Wherever a method is named below, the value is a machine-learned estimate of what it would give, not a calculation or measurement. Some random noise has been added.

At the ML-predicted HSE06 level, the binding energy (drop in energy from two distant neutral defects to one neutral pair) for a single Sc atom replacing Al as a nearest neighbour of the Te-on-N substitution in AlN is 0.64 eV.
If ML-predicted r2SCAN is used for one O atom in an interstitial position in the interfacial region of VRh3/SiGe(001) (remark: an idealized interface), the resulting segregation energy (best interface site versus semiconductor bulk, negative values favour pile-up) is -0.6 eV.
In this work, the pair binding strength (energy by which the neutral pair lies below its separate neutral constituents) for the Bi_Ge substitutional defect in the first coordination shell of La on the Ge sublattice in SiGe at the ML-predicted HSE06 level is 1.0 eV.
For the nearest-neighbour pair of the Cd_Ge substitutional defect and La substituting for Ge in Ge (remark: all defects neutral), we find the ML-predicted HSE06 pair binding energy to be 1.43 eV.
Next is a vacancy decorated with three Be and one Bi on adjacent substitutional sites in germanium (remark: all defects neutral), where ML-predicted HSE06 puts the total vacancy-dopant binding energy at 4.2 eV.
Method: ML-predicted r2SCAN; property: relaxed film-substrate work of separation; structure: the TiN(001)/MgO(110) (rock salt structure) interface after the addition of 2.7 atoms of H per square nanometre (remark: not checked against measurements); value: 1.05 J/m².
In the case of the Zn_i defect next to vanadium substituting for N in Si2N2O (Cmc21), the binding energy (drop in energy from two distant neutral defects to one neutral pair) from ML-predicted HSE06 is 0.8 eV.
The value we adopt for the ML-predicted HSE06 defect-defect binding energy of Ge with one Hf atom in an interstitial position sitting right next to substitutional Sr on the Ge site (remark: all defects neutral) is about 2.5 eV.
Modelling a single H interstitial at the interface of Si(001) with an overlayer of Li (remark: an idealized interface) with ML-predicted r2SCAN, one finds that the energy of segregation (dopant at the optimal interface site minus dopant in the semiconductor) is about -1.5 eV.
Evaluating the defect-pair binding energy for the Zn_i defect in the first coordination shell of substitutional Pt on the Hf site in hafnon, HfSiO4 (remark: all defects neutral) with ML-predicted HSE06 gives 7.21 eV.
As for the V_O defect in the first coordination shell of the Mo interstitial in rutile SnO2 (remark: all defects neutral), the defect-defect binding energy with ML-predicted HSE06 comes out at about 2.0 eV.
Density functional theory with ML-predicted HSE06 puts the interstitial trapping energy (energy before capture minus energy after, neutral charge states throughout) for the vacancy-centred Zn3V cluster in Ge after capturing an extra Ni atom between lattice sites at about 1.60 eV.
Our ML-predicted HSE06 estimate of the pair binding strength (energy by which the neutral pair lies below its separate neutral constituents) for H at a site normally held by O and interstitial S on neighbouring sites in zircon, ZrSiO4 is 3.7 eV.
If you need the bulk-to-interface transfer energy (dopant energy at the best interface site minus that in the semiconductor) for substitutional B on the Si site where Hf2Si (CuAl2 type) meets SiGe(001) (remark: an idealized interface), ML-predicted r2SCAN gives -0.80 eV.
The ML-predicted HSE06 value of the binding energy (cost of moving the two defects far apart, all species neutral) for a defect pair in SiGe with the Li interstitial next to the Sn_Ge substitutional defect is 0.00 eV.
This section concerns the ZrGa2/Ge(001) heterointerface hosting an interstitial Ta atom (remark: an idealized interface), whose segregation energy (dopant energy at the best interface site minus that inside the semiconductor) in ML-predicted r2SCAN is -3.2 eV.
When the defect in Si made by adding interstitial Ru to a cluster of one Mg substituted next to a vacancy is treated with ML-predicted HSE06, the attachment energy (one extra neutral interstitial joining a neutral cluster, positive if bound) is 3.2 eV.
